Calculated results with some random noise added

{"formula": "4H-carborundum", "case": "Sb_i migration, charge state +3", "xc": "approximate r²SCAN", "migration barrier (within the (0 0 1) plane) [eV]": 3.39}
{"formula": "ZnTe (zinc telluride)", "case": "pair made of a P-for-Te substitution and an Al-for-Zn substitution", "xc": "approximate HSE06", "binding energy (positive if they attract) (Fermi level at the valence band's top) [eV]": 0.67}
{"formula": "InP (indium monophosphide)", "case": "pair made of a Sn-for-In substitution and a N-for-P substitution", "xc": "approximate HSE06", "transition level above valence band (+1/0) [eV]": 1.32}
{"formula": "monoclinic gallium sesquioxide", "case": "pair made of the Ga vacancy and a Zn-for-Ga substitution", "xc": "approximate HSE06", "remark": "Zn_Ga–v_Ga(-3) may not be converged; Zn_Ga–v_Ga can rearrange into a lower defect", "transition level above valence band (0/-3) [eV]": 1.85}
{"formula": "rhombohedral perovskite lanthanum aluminium oxide", "case": "pair made of a Si-for-Al substitution and a Mg-for-Al substitution", "xc": "approximate HSE06", "binding energy (positive if they attract) (Mg_Al(+1) + Si_Al(+1) → Mg_Al–Si_Al(+2)) [eV]": 0.95}
{"formula": "sphalerite (zinc monosulfide)", "case": "pair made of the S vacancy and a Na-for-Zn substitution", "xc": "approximate HSE06", "binding energy (positive if they attract) (Na_Zn(-1) + v_S(+2) → Na_Zn–v_S(+1)) [eV]": 0.89}
{"formula": "monoclinic zirconium(IV) oxide", "case": "pair made of a F-for-O substitution and an Al-for-Zr substitution", "xc": "approximate HSE06", "remark": "the host may rearrange around Al_Zr(+1)", "binding energy (positive if they attract) (Fermi level at the host's own trapped hole's level) [eV]": -0.19}
{"formula": "InGaZnO4 (indium gallium zinc oxide)", "sg": "P2/m", "case": "pair made of a Zn antisite on the Ga site and a Hf-for-In substitution, long-range-ordered alloy", "xc": "approximate HSE06", "transition level above valence band (+1/0) [eV]": 0.43}
{"formula": "monoclinic HfO2", "sg": "P21/c", "case": "Ca on Hf's site next to interstitial H", "xc": "approximate HSE06", "remark": "the host may rearrange around Ca_Hf(0)", "binding energy (positive if they attract) (between neutral defects) [eV]": 4.82}
{"formula": "theta-Al2O3", "sg": "C2/m", "case": "F on O's site next to Ga on Al's site", "xc": "approximate HSE06", "binding energy (positive if they attract) (between neutral defects) [eV]": 0.9}
{"formula": "HfZrO4", "sg": "Pc", "case": "F on O's site next to Ta on Hf's site, an ordered alloy", "xc": "approximate HSE06", "remark": "some electrons of Ta_Hf(-3) may be the host's own", "binding energy (positive if they attract) (F_O(+1) + Ta_Hf(-3) → F_O–Ta_Hf(-2)) [eV]": 0.71}
{"formula": "alpha-quartz GeO2", "sg": "P3121", "case": "F on O's site next to a vacancy of O", "xc": "approximate HSE06", "remark": "F_O–v_O(+3) may not be converged", "binding energy (positive if they attract) (Fermi level at the host's own trapped hole's level) [eV]": -0.33}
{"formula": "rutile titanium(IV) oxide", "case": "H_i migration, charge state +1", "xc": "approximate HSE06", "remark": "The test that the top is a first-order saddle didn't settle", "migration barrier (along [0 0 1]) [eV]": 0.8}
{"formula": "hafnon (hafnium(IV) silicate)", "case": "pair made of a Ti-for-Hf substitution and a B-for-Si substitution", "xc": "approximate HSE06", "transition level above valence band (0/-1) [eV]": 0.65}
{"formula": "Si (elemental silicon)", "case": "pair made of a substitutional Pt impurity and a substitutional C impurity", "xc": "approximate HSE06", "binding energy (positive if they attract) (Fermi level at mid-gap) [eV]": 0.68}
{"formula": "garnet Y3Al5O12", "case": "Zn_i migration, charge state +2", "xc": "approximate HSE06", "migration barrier (in all three dimensions) [eV]": 0.56}
{"formula": "rhombohedral yttrium oxide fluoride", "case": "diffusion of the Ga_Y-V_Y complex, charge state -3", "xc": "approximate HSE06", "migration barrier (within the (0 0 1) plane) [eV]": 2.79}
{"formula": "GaN (gallium mononitride)", "case": "pair made of a Zn-for-Ga substitution and a Cd-for-Ga substitution", "xc": "approximate HSE06", "binding energy (positive if they attract) (Cd_Ga(0) + Zn_Ga(-1) → Cd_Ga–Zn_Ga(-1)) [eV]": 0.03}
{"formula": "AlN (aluminium nitride)", "case": "pair made of a Ti-for-Al substitution and a Si-for-Al substitution", "xc": "approximate HSE06", "remark": "at or just beyond a band edge in HSE06", "transition level above valence band (-1/-2) [eV]": 5.77}
{"formula": "α-quartz silicon(IV) oxide", "case": "pair made of a P-for-Si substitution and a C-for-O substitution", "xc": "approximate HSE06", "remark": "C_O–P_Si(-1) is lower with its parts further apart", "transition level above valence band (0/-1) [eV]": 5.29}
{"formula": "h-boron nitride", "sg": "P63/mmc", "case": "pair made of the B vacancy and a Mg-for-B substitution", "xc": "approximate HSE06", "remark": "Mg_B–v_B(0) can rearrange into a lower defect; Mg_B–v_B(0) has rearranged away from the named sites; Mg_B–v_B can rearrange into a lower defect; v_B can rearrange into a lower defect", "binding energy (positive if they attract) (Mg_B(0) + v_B(0) → Mg_B–v_B(0)) [eV]": 3.45}
{"formula": "GaAs (gallium monoarsenide)", "case": "diffusion of the Ti_Ga-V_Ga complex, charge state -2", "xc": "approximate r²SCAN", "migration barrier (in all three dimensions) [eV]": 1.83}
{"formula": "Rh (elemental rhodium)", "case": "diffusion of the Sn_Rh-V_Rh complex", "xc": "approximate r²SCAN", "migration barrier (in all three dimensions) [eV]": 1.67}
{"formula": "wurtzite BeO", "sg": "P63mc", "case": "vacancy of O next to interstitial H", "xc": "approximate HSE06", "remark": "the atom fills the vacancy", "transition level above valence band (+3/+1) [eV]": 1.63}